Surrogate-model predictions

ML-r2SCAN+rVV10 gives Hf(0001) on NiSi(111) (MnP structure) (remark: this method has passed no lab check, and failed one on pairs that react) a work of separation (WoS) of 4.3 J/m^2.